A fitted model's guesses for possibly hypothetical materials (not calculations):

compound; symmetry; system; theory; remark; result
Pm3̄m BaZrO₃ (110) on an I4̄2d ZnSnP₂ (110) substrate; -; -; ML-r2SCAN+rVV10 with HSE06 band edges; -; valence band discontinuity ΔEv (positive if higher in BaZrO₃) -3.05 eV
Cs2MgO2; I4/mmm; (001) surface; ML-r2SCAN+U; -; surface formation energy 0.12 J m⁻²
In₀.₄₃₇₅Al₀.₁₈₇₅Ga₀.₃₇₅P–Ge₀.₃₁₂₅Si₀.₆₈₇₅ heterointerface on In₀.₇₅Al₀.₂₅As(001); -; -; ML-HSE06 with spin–orbit coupling; this method failed a lab check; conduction band discontinuity ΔEc (positive if higher in Si₀.₆₈₇₅Ge₀.₃₁₂₅) -0.66 eV
Sr₂CaPd₃O₆; No. 69; neutral calcium monovacancy (VCa), Ca-rich; ML-r2SCAN meta-GGA; -; ΔEf 7.03 eV